Estimated by a model fitted to DFT

diamond cubic silicon (Fd-3m), Pd–Li complex (Pd_Si–Li_i) | surrogate DFT-HSE06 (remark: shallow levels aren't counted) | (-/0) defect level above the top of the valence band 0.92 eV
rhombohedral LaAlO3 (R-3c), As on O's site next to Mn on La's site | ML-estimated DFT-HSE06 (remark: shallow levels aren't counted) | (5+/7+) defect level above the top of the valence band 0.38 eV
zinc-blende SiGe, Fe–S complex (Fe_Ge–S_Si), modeled as an ordered alloy | ML-DFT-HSE06 (remark: shallow levels aren't counted) | (0/+) defect level above the top of the valence band 0.64 eV
HfSiO4 (I41/amd), F on O's site next to Sr on Si's site | ML-estimated DFT-HSE06 (remark: shallow levels aren't counted) | (0/+) defect level above the top of the valence band 1.65 eV